Surrogate-model predictions

Calculations on AlB2-type ThNi₂ (10-10)/trigonal Co₂AlSi₂ (0001) with ML-predicted r2SCAN+rVV10 yield a separation work of 4.63 J m-2.
Calculations on orthorhombic V₂B₃ (111)/orthorhombic BaZnOS (010) with ML-predicted r2SCAN+rVV10 (remark: this method failed a lab check: work of separation) yield a separation work of 0.82 J m-2.
Calculations on tetragonal TiGa₃ (101)/hexagonal MoN (11-20) with ML-predicted r2SCAN+rVV10 yield a separation work of 3.24 J m-2.
Calculations on a Ce (111)/SrO (001) stack with ML-predicted r2SCAN+rVV10 (remark: this method failed a lab check: a work of adhesion's change between two substrates) yield an ideal work of separation (W_sep) of 1.11 J m-2.
With ML-predicted r2SCAN+rVV10, we obtain for tetragonal CoGa₃ (111)/orthorhombic SrSn (010) a separation work of 1.16 J m-2.
With ML-predicted r2SCAN+rVV10, we obtain for cubic CoAl (100)/tetragonal FeNi (001) a separation work of 5.5 J m-2.
With ML-predicted r2SCAN+rVV10, we obtain for P63/mmc Cd(10-10) on Cmcm Sr3Sn2O7(100) (remark: this method failed a lab check: work of separation) a separation work of 0.8 J m-2.
Calculations on tetragonal CuAl₂ (110)/orthorhombic Ru₂Si (100) with ML-predicted r2SCAN+rVV10 yield a separation work of 4.77 J m-2.
Calculations on hexagonal NiAs (10-10)/orthorhombic Ag₃Sn (100) with ML-predicted r2SCAN+rVV10 yield a separation work of 1.34 J m-2.
Calculations on orthorhombic Mo₂C (101)/zinc-blende ZnTe (110) with ML-predicted r2SCAN+rVV10 (remark: this method failed a lab check: work of separation) yield a separation work of 1.86 J m-2.
Calculations on trigonal SiTe₂ (01-11)/trigonal SrMg₂N₂ (0001) with ML-predicted r2SCAN+rVV10 (remark: this method failed a lab check: work of separation) yield a separation work of 0.6 J m-2.
With ML-predicted r2SCAN+rVV10, we obtain for P6/mmm ZrB2(0001) on P-3m1 Tm2O2S(0001) (remark: this method failed a lab check: work of separation) a separation work of 2.82 J m-2.
Calculations on ε-ZnO₂H₂ (101)/ferroelectric orthorhombic HfO₂ (100) with ML-predicted r2SCAN+rVV10 yield a separation work of 1.4 J m-2.
Calculations on cubic LaAlO₃ (110)/orthorhombic LaFeO₃ (100) with ML-predicted r2SCAN+rVV10 yield a separation work of 3.5 J m-2.
Calculations on hexagonal PtSn (10-11)/trigonal La₂O₃ (0001) with ML-predicted r2SCAN+rVV10 (remark: this method failed a lab check: work of separation) yield a separation work of 1.02 J m-2.
With ML-predicted r2SCAN+rVV10, we obtain for trigonal PtSe₂ (0001)/tetragonal Sn (110) a separation work of 0.53 J m-2.
Calculations on Fddd TiGe2(111) on Pnma TiB(001) with ML-predicted r2SCAN+rVV10 yield a separation work of 3.31 J m-2.
Calculations on fluorite-type PtIn₂ (111)/hexagonal Cd (0001) with ML-predicted r2SCAN+rVV10 yield a separation work of 1.2 J m-2.
With ML-predicted r2SCAN+rVV10, we obtain for bcc Mo (110)/rock-salt HoS (100) a separation work of 2.31 J m-2.
With ML-predicted r2SCAN+rVV10, we obtain for orthorhombic Hf₃AlN (001)/cubic CoSi₂ (111) a separation work of 3.23 J m-2.
Calculations on monoclinic Pt₅Se₄ (001)/AlB2-type YSi₂ (10-11) with ML-predicted r2SCAN+rVV10 yield a separation work of 1.57 J m-2.
With ML-predicted r2SCAN+rVV10, we obtain for CsCl-type HoHg (111)/cubic LuRh₂ (111) a separation work of 3.94 J m-2.
Calculations on hexagonal WN (0001)/cubic Fe (100) with ML-predicted r2SCAN+rVV10 yield a separation work of 5.54 J m-2.
With ML-predicted r2SCAN+rVV10, we obtain for hexagonal WSe₂ (0001)/hexagonal AgCoO₂ (0001) a separation work of 0.93 J m-2.
With ML-predicted r2SCAN+rVV10, we obtain for monoclinic Ni₃Sn₄ (20-1)/L21 Co₂FeAl (111) a separation work of 3.47 J m-2.
With ML-predicted r2SCAN+rVV10, we obtain for cubic Rb₂Te (111)/orthorhombic BaI₂ (001) a separation work of 0.27 J m-2.
With ML-predicted r2SCAN+rVV10, we obtain for CsCl-type NdCd (100)/antifluorite Na₂O (110) (remark: this method failed a lab check: work of separation) a separation work of 1.62 J m-2.
Calculations on hexagonal Sr (10-11)/β-Mo₂N (001) with ML-predicted r2SCAN+rVV10 yield a separation work of 1.66 J m-2.
Calculations on Cmmm Ta5B6(010) on R-3 BaSnF6(10-10) with ML-predicted r2SCAN+rVV10 (remark: this method failed a lab check: work of separation) yield a separation work of 0.89 J m-2.
Calculations on B20 PdGa (100)/scheelite-type SrZnF₄ (001) with ML-predicted r2SCAN+rVV10 (remark: this method failed a lab check: work of separation) yield a separation work of 0.5 J m-2.
Calculations on P63/mmc CuS(0001) on R3m MoS2(0001) with ML-predicted r2SCAN+rVV10 (remark: this method failed a lab check: work of separation) yield a separation work of 0.71 J m-2.
With ML-predicted r2SCAN+rVV10, we obtain for fcc Al (110)/tetragonal V₈N (100) a separation work of 3.87 J m-2.